{"compound": "cubic RbNaAsO4·6H2O", "space_group": "No. 216", "method": "ML-HSE06", "ε∞": 2.19}
{"compound": "trigonal Li2CaS2", "space_group": "No. 164", "method": "ML-r2SCAN", "r2SCAN electronic dielectric constant": 4.06}
{"compound": "orthorhombic Sr3Mn2O8", "space_group": "No. 64", "method": "ML-r2SCAN+U and HSE06", "ε∞": 3.72}
{"compound": "triclinic Zn6NiRu2O12", "space_group": "No. 1", "method": "ML-HSE06", "ε∞": 6.18}
{"compound": "triclinic BaCa2Ag5AuS6", "space_group": "No. 1", "method": "ML-HSE06", "ε∞": 6.04}
{"compound": "monoclinic TaON", "space_group": "No. 14", "method": "ML-r2SCANh", "ε∞": 7.38}
{"compound": "monoclinic CaTa2O6", "space_group": "No. 15", "method": "ML-HSE06", "ε∞": 4.00}
{"compound": "orthorhombic Y3GaTe3SeS2", "space_group": "No. 62", "method": "ML-r2SCAN", "ε∞": 8.4}
{"compound": "HgScGaSe2S2", "space_group": "P21", "method": "ML-r2SCAN", "r2SCAN electronic dielectric constant": 7.08}
{"compound": "trigonal KCrOsO6", "space_group": "No. 149", "method": "ML-r2SCAN", "r2SCAN electronic dielectric constant": 7.05}
{"compound": "PbMgRuO5", "space_group": "C2/c", "method": "ML-HSE06", "ε∞": 7.11}
{"compound": "SrPb2CdF8", "space_group": "Pmmm", "method": "ML-r2SCAN and HSE06", "ε∞": 2.74}
{"compound": "rhombohedral BaZr4(PO4)6", "space_group": "No. 160", "method": "ML-HSE06", "ε∞": 2.73}
{"compound": "MgScCuTeS2", "space_group": "Fd-3m", "method": "ML-r2SCAN and r2SCAN+rVV10", "ε∞": 8.1}
{"compound": "hexagonal BaSr2Ti2GeO9", "space_group": "No. 194", "method": "ML-HSE06", "ε∞": 4.55}
{"compound": "monoclinic Nb2GaF7", "space_group": "No. 15", "method": "ML-r2SCAN and HSE06", "ε∞": 3.12}
{"compound": "triclinic KCr3GaPtSe6", "space_group": "No. 2", "method": "ML-r2SCAN", "r2SCAN electronic dielectric constant": 9.9}
{"compound": "LiZnPO4", "space_group": "Pna21", "method": "ML-r2SCAN", "r2SCAN electronic dielectric constant": 2.61}
{"compound": "orthorhombic Tl2SnO2", "space_group": "No. 19", "method": "ML-HSE06", "ε∞": 7.41}
{"compound": "YIn2Tc3O15", "space_group": "P-6c2", "method": "ML-r2SCAN", "ε∞": 3.31}
{"compound": "BaSi2O5", "space_group": "C2/c", "method": "ML-HSE06", "ε∞": 2.53}
{"compound": "Ca9AlInO12", "space_group": "C2/m", "method": "ML-HSE06", "ε∞": 3.35}
{"compound": "BaRhTeO6", "space_group": "P312", "method": "ML-HSE06", "ε∞": 3.97}
{"compound": "MgBe2As2", "space_group": "P-3m1", "method": "ML-HSEsol", "ε∞": 9.6}